# Output of a DFT surrogate for real and hypothetical materials (not first-principles results)

N vacancy migration in trigonal BAlN$_2$ in No. 156 (ion charge: -3, path: the easiest) was studied in ML-HSE06 on a learned potential's paths, where its migration barrier equals 2.9 eV.
Within ML-r2SCAN on a learned potential's paths, N vacancy migration in orthorhombic Cr$_3$GeN in No. 63 (path: the easiest) is found to have a migration barrier of 1.9 eV.
Within ML-HSE06 on a learned potential's paths, $\mathrm{Zn_{i}}$ migration in monoclinic zinc metavanadate in No. 12 (ion charge: 2, path: the easiest) is found to have a migration barrier of 0.4 eV.
Lu vacancy migration in rhombohedral TiLuO$_3$ in No. 148 (ion charge: 1, path: the easiest) was studied in ML-HSE06 on a learned potential's paths, where its migration barrier equals 2.1 eV.
Ge vacancy migration in rhombohedral lead metagermanate in No. 148 (ion charge: 3, path: the easiest) was studied in ML-r2SCAN on a learned potential's paths, where its migration barrier equals 1.8 eV.
Within ML-HSE06 on a learned potential's paths, $\mathrm{Ba_{i}}$ migration in tetragonal Ba$_2$NaSiO$_4$F in No. 140 (ion charge: 2, path: the easiest) is found to have a migration barrier of 0.5 eV.
Y vacancy migration in rhombohedral NbCrYO$_7$ in No. 148 (ion charge: 3, path: the easiest) was studied in ML-r2SCAN+U on a learned potential's paths, where its migration barrier equals 2.3 eV.
Within ML-r2SCAN+rVV10 on a learned potential's paths, Se migration by the vacancy mechanism in As2Se3 in Pbcn (charge: -2, path: the easiest) is found to have a migration barrier of 0.7 eV.
Hydrogen vacancy diffusion in C13H11CdNO7 in P-1 (ion charge: 2, path: the easiest) was studied in ML-HSE06 on a learned potential's paths, where its migration barrier equals 0.8 eV.
$\mathrm{F_{i}}$ migration in orthorhombic La$_2$F$_3$ in No. 71 (path: the easiest) was studied in ML-r2SCAN+rVV10 on a learned potential's paths, where its migration barrier equals 0.8 eV.
Within ML-r2SCAN on a learned potential's paths, $\mathrm{Sr_{i}}$ migration in tetragonal strontium fluoride in No. 136 (ion charge: 2, path: the easiest) is found to have a migration barrier of 0.8 eV.
Within ML-r2SCAN on a learned potential's paths, O migration by the vacancy mechanism in Sr2Cu3O5 in Cmmm (charge: -2, path: the easiest) is found to have a migration barrier of 1.1 eV.
$\mathrm{Zr_{i}}$ migration in cubic Co$_4$Zr$_{11}$ in No. 225 (path: the easiest) was studied in ML-r2SCAN on a learned potential's paths, where its migration barrier equals 0.7 eV.
Within ML-r2SCAN on a learned potential's paths, $\mathrm{Pt_{i}}$ migration in orthorhombic Bi$_3$Pt$_5$La$_2$ in No. 72 (path: the easiest) is found to have a migration barrier of 0.6 eV.
Within ML-r2SCAN+U on a learned potential's paths, $\mathrm{Ba_{i}}$ migration in tetragonal Tc$_2$Ba$_3$O$_7$ in No. 139 (ion charge: 2, path: the easiest) is found to have a migration barrier of 1.2 eV.
Diffusion of interstitial calcium in Ca3SmRhO6 in R-3c (ion charge: 2, path: the easiest) was studied in ML-r2SCAN on a learned potential's paths, where its migration barrier equals 0.3 eV.
$\mathrm{Ga_{i}}$ migration in monoclinic VGaSi$_2$O$_6$ in No. 15 (ion charge: 1, path: the easiest) was studied in ML-HSE06 on a learned potential's paths, where its migration barrier equals 0.7 eV.
La vacancy migration in monoclinic RhLa$_2$S$_3$ in No. 9 (ion charge: 1, path: the easiest) was studied in ML-r2SCAN on a learned potential's paths, where its migration barrier equals 1.6 eV.
Rh vacancy migration in tetragonal Ga$_{21}$Rh$_4$ in No. 140 (path: the easiest) was studied in ML-r2SCAN on a learned potential's paths, where its migration barrier equals 2.1 eV.
$\mathrm{O_{i}}$ migration in rhombohedral YSc$_3$O$_6$ in No. 148 (ion charge: -2, path: the easiest) was studied in ML-r2SCAN on a learned potential's paths, where its migration barrier equals 1.2 eV.
Diffusion of interstitial boron in CuB2P5 in P2/m (ion charge: 3, path: the easiest) was studied in ML-r2SCAN on a learned potential's paths, where its migration barrier equals 0.9 eV.
Within ML-HSE06 on a learned potential's paths, P vacancy migration in monoclinic Cu$_2$KP$_2$S$_6$ in No. 12 (ion charge: 1, path: the easiest) is found to have a migration barrier of 1.0 eV.
Within ML-r2SCAN on a learned potential's paths, $\mathrm{Ca_{i}}$ migration in tetragonal Ca$_6$SeZn$_2$ in No. 136 (path: the easiest) is found to have a migration barrier of 0.2 eV.
Within ML-r2SCAN on a learned potential's paths, Si vacancy migration in tetragonal yttrium disilicide in No. 141 (path: the easiest) is found to have a migration barrier of 0.2 eV.
$\mathrm{Te_{i}}$ migration in orthorhombic ZnMgTe$_2$ in No. 26 (path: the easiest) was studied in ML-HSE06 on a learned potential's paths, where its migration barrier equals 0.3 eV.
Mn vacancy migration in cubic manganese(II) telluride in No. 225 (ion charge: 2, path: the easiest) was studied in ML-r2SCAN+rVV10 on a learned potential's paths, where its migration barrier equals 0.8 eV.
Ga vacancy migration in monoclinic gallium tantalate in No. 12 (ion charge: 3, path: the easiest) was studied in ML-r2SCAN on a learned potential's paths, where its migration barrier equals 1.6 eV.
Within ML-r2SCAN+rVV10 on a learned potential's paths, $\mathrm{Te_{i}}$ migration in cubic Zn$_3$MgTe$_4$ in No. 215 (path: the easiest) is found to have a migration barrier of 0.2 eV.
Cd vacancy migration in tetragonal cadmium(II) fluoride in No. 136 (ion charge: 2, path: the easiest) was studied in ML-HSE06 on a learned potential's paths, where its migration barrier equals 0.8 eV.
Ge vacancy migration in trigonal Sn$_2$Ca$_4$Ge$_2$Te in No. 164 (path: the easiest) was studied in ML-r2SCAN+rVV10 on a learned potential's paths, where its migration barrier equals 1.4 eV.
Within ML-r2SCAN on a learned potential's paths, $\mathrm{Sr_{i}}$ migration in monoclinic Ga$_4$SrO$_7$ in No. 15 (ion charge: 2, path: the easiest) is found to have a migration barrier of 0.6 eV.
Within ML-r2SCAN on a learned potential's paths, $\mathrm{Rh_{i}}$ migration in tetragonal Rh$_5$ThSi in No. 123 (path: the easiest) is found to have a migration barrier of 0.6 eV.